Approximate values from a learned model for materials that may not exist:

When Co2FeB2 (Cmmm) is calculated with ML-DFT-r2SCAN, the universal anisotropy factor AU is 0.5.
We ran ML-r2SCAN+rVV10 on AgCd2AlSe4 (P1) and found that its electron density-of-states effective mass is 0.14 m_e.